These calculated values have been blurred a little, so none is exact

Calculations on a pair made of Li on the Al site and C on the N site in 2H-AlN with approximate HSE06 (remark: C_N–Li_Al(+3) can rearrange into a lower defect; C_N–Li_Al can rearrange into a lower defect) yield a binding energy for C_N^{+} + Li_Al^{+} + h⁺ -> (C_N–Li_Al)^{3+} (positive means attraction) of 5.36 eV.

With approximate HSE06, we obtain for a pair made of Ca on the Ga site and Be on the Ga site in monoclinic Ga2O3 (remark: the host may rearrange around Be_Ga–Ca_Ga(+1)) a binding energy for Fermi level at the host's own trapped hole's level (positive means attraction) of 0.97 eV.

Calculations on a pair made of Zr on the Si site and P on the Si site in alpha-quartz SiO2 (P3_221) with approximate HSE06 yield a binding energy for neutral pair from neutral constituents (positive means attraction) of 0.61 eV.

Calculations on a pair made of a vacant Al site and Mg on the Al site in theta-Al2O3 with approximate HSE06 (remark: Mg_Al–v_Al(+2) can rearrange into a lower defect; the host may rearrange around Mg_Al–v_Al(+2); Mg_Al–v_Al can rearrange into a lower defect; the host may rearrange around v_Al(+1)) yield a binding energy for Mg_Al^{+} + Va_Al^{+} -> (Mg_Al–Va_Al)^{2+} (positive means attraction) of 0.97 eV.

With approximate r²SCAN, we obtain for Cl_i migration in diamond-cubic C (Fd-3m) (1- charge state) (remark: The program warned of excitonic_instability at the lowest form or on the highest hop, so an electronic state may not be the lowest; At the highest saddle the closed shell isn't the lowest electronic state; If the spin changes on the way, to 2 unpaired electrons, the barrier in r2SCAN could be as low as 2.56 eV; If the spin changes on the way, to 2 unpaired electrons, the barrier in HSE06 could be as low as 2.89 eV) an E_m (3D) of 3.2 eV.

With approximate HSE06, we obtain for a pair made of Si on the La site and F on the O site in hexagonal La2O3 (P-3m1) a binding energy for Fermi level at the host's own trapped hole's level (positive means attraction) of -0.24 eV.

With approximate HSE06, we obtain for F on N's site next to a vacancy of Ga in wurtzite GaN (P63mc) a binding energy for neutral pair from neutral constituents (positive means attraction) of 5.91 eV.

With approximate HSE06, we obtain for a pair made of a vacant Ga site and Zn on the Ga site in zincblende GaAs (remark: Zn_Ga–v_Ga(0) can rearrange into a lower defect; the host may rearrange around Zn_Ga–v_Ga(0); Zn_Ga–v_Ga can rearrange into a lower defect; v_Ga can rearrange into a lower defect) a binding energy for neutral pair from neutral constituents (positive means attraction) of 0.86 eV.